Machine-learning estimates, not calculations

[estimated r2SCAN+rVV10] NaCl-type InTe(110)/cubic ScNiSb(110) (remark: this method failed a lab check: work of separation): work of separation = 1.89 J/m²
[estimated r2SCAN+rVV10] tetragonal YSi2(001)/cubic SrHg(111): work of separation = 1.6 J/m²
[estimated r2SCAN+rVV10] α-Co2Si(001)/rhombohedral AgScO2(01-12) (remark: this method failed a lab check: work of separation): work of separation = 1.48 J/m²
[estimated r2SCAN+rVV10] Pm-3m VIr3(111) on P63/mmc Os(10-10): work of separation = 5.62 J/m²
[estimated r2SCAN+rVV10] Ni(111) on top of ZrSi2(001) (remark: this method has passed no lab check, and failed one on pairs that react): work of separation = 3.97 J/m²
[estimated r2SCAN+rVV10] CuAu(101) on MoSi2(001) (molybdenum disilicide structure) (remark: this method has passed no lab check, and failed one on pairs that react): work of separation = 2.8 J/m²
[estimated r2SCAN+rVV10] face-centered cubic Al(100)/hexagonal MgTe(10-10) (remark: this method failed a lab check: work of separation): work of separation = 0.53 J/m²
[estimated r2SCAN+rVV10] cubic ScSb(100)/cubic SrF2(110) (remark: this method failed a lab check: work of separation): work of separation = 0.53 J/m²
[estimated r2SCAN+rVV10] Pbcn Mo2C(101) on P-62m TaN(10-11): work of separation = 3.77 J/m²
[estimated r2SCAN+rVV10] monoclinic Pt3Si(11-1)/wurtzite-derived Mg2PN3(100) (remark: this method failed a lab check: work of separation): work of separation = 1.63 J/m²
[estimated r2SCAN+rVV10] body-centered cubic Nb(110)/trigonal BaMg2Bi2(10-11) (remark: this method failed a lab check: work of separation): work of separation = 1.38 J/m²
[estimated r2SCAN+rVV10] Al(111) on top of Ga-terminated Ti2GaC(0001) (remark: this method has passed no lab check, and failed one on pairs that react): work of separation = 2.12 J/m²
[estimated r2SCAN+rVV10] orthorhombic RuB2(110)/cubic YPt3(100): work of separation = 4.07 J/m²
[estimated r2SCAN+rVV10] cubic LuMg(111)/Cu3Au-type VIr3(111): work of separation = 3.82 J/m²
[estimated r2SCAN+rVV10] cubic Co2MnSi(211)/face-centered cubic Pd(110): work of separation = 4.65 J/m²
[estimated r2SCAN+rVV10] cubic HfW2(111)/rhombohedral MgAl2Se4(0001) (remark: this method failed a lab check: work of separation): work of separation = 1.05 J/m²
[estimated r2SCAN+rVV10] cubic Laves phase MgCu2(110)/cubic LaH2(111): work of separation = 1.98 J/m²
[estimated r2SCAN+rVV10] hexagonal NiSb(0001)/monoclinic ZnSiO3(100) (remark: this method failed a lab check: work of separation): work of separation = 1.72 J/m²
[estimated r2SCAN+rVV10] Fm-3m Pd(111) on P-4m2 InGaAs2(100) [zincblende (110)] (remark: this method failed a lab check: work of separation): work of separation = 2.36 J/m²
[estimated r2SCAN+rVV10] Cmcm AgCuS(010) on Pm-3m SrTiO3(100): work of separation = 0.4 J/m²
[estimated r2SCAN+rVV10] Ca(001) on top of TaC(001) (remark: this method has passed no lab check, and failed one on pairs that react): work of separation = 1.52 J/m²
[estimated r2SCAN+rVV10] cubic ThN(100)/tetragonal MnPd(001): work of separation = 2.52 J/m²
[estimated r2SCAN+rVV10] orthorhombic inverse perovskite Sr3SiO(010)/vacancy-ordered double perovskite Cs2ZrCl6(100): work of separation = 0.59 J/m²
[estimated r2SCAN+rVV10] hexagonal Zr(0001)/WC-type ZrTe(11-20): work of separation = 2.36 J/m²